Estimates, from a fitted model

For each compound: ML-estimated highest phonon frequency [cm⁻¹]; ML-estimated volume per atom [Å³]
ClMoNdO4 = 868 17.02
Li5.6Na1.4VN4 = 806 10.33
Al2MoO6 = 927 9.87
beryllium platinum selenide (BePtSe3) = 467 19.75
Ba2CrH4O8Pd = 2128 12.97
zirconium gallium nickel nitride (ZrGaNiN3) = 715 11.00
Li1.99N0.01CuW2O8 = 938 10.65
BK2NaO3 = 1223 14.70